Values estimated by a neural network for real and hypothetical materials:

ML-r2SCAN+rVV10 gives Fe(110) on HfO2(001) (baddeleyite structure) an equilibrium interface separation d$_{eq}$ of 1.4 Å.
ML-r2SCAN+rVV10 gives Tl(0001) on NbN(110) (rock salt structure) an equilibrium interface separation d$_{eq}$ of 2.5 Å.
ML-r2SCAN+rVV10 predicts that Al(001) on NaCl(110) (rock salt structure) has an equilibrium interface separation d$_{eq}$ of 2.9 Å.
ML-r2SCAN+rVV10 predicts that Ce(001) on BN(0001) (layered boron nitride structure) has an equilibrium interface separation d$_{eq}$ of 3.0 Å.
ML-r2SCAN+rVV10 gives W(110) on TiSi$_2$(111) (C54 structure) an equilibrium interface separation d$_{eq}$ of 1.7 Å.
ML-r2SCAN+rVV10 predicts that Ba(110) on ScPO$_4$(100) (zircon structure) has an equilibrium interface separation d$_{eq}$ of 2.0 Å.
ML-r2SCAN+rVV10 predicts that K(110) on B-terminated MoB$_2$(0001) (rhombohedral MoB$_2$ structure) has an equilibrium interface separation d$_{eq}$ of 2.5 Å.
ML-r2SCAN+rVV10 gives Hf(0001) on W-ended WC(0001) (tungsten carbide structure) an equilibrium interface separation d$_{eq}$ of 2.5 Å.